Formula & Space group & Method & Bulk modulus [GPa] \\
\hline
AgCdTmAs$_{2}$ & P3m1, #156 & ML-r2SCAN+rVV10 & 79 \\
Cr$_{6}$Pt$_{5}$O$_{12}$ & P$\bar{6}$2m, #189 & ML-DFT-r2SCAN & 209 \\
V$_{16}$TaSc$_{5}$Hf$_{3}$N$_{26}$ & R$\bar{3}$m, #166 & ML-DFT-r2SCAN & 272 \\
Mo$_{3}$Al$_{18}$ZrHf$_{2}$ & Pmmm, #47 & ML-DFT-r2SCAN & 125 \\